Sn2WTi5 in I4/mmm, #139 by ML-DFT (r2SCAN) -> elastic modulus 161 GPa
Ga3FeS8F48 in C2/m, #12 by ML-r2SCAN+rVV10 -> elastic modulus 20 GPa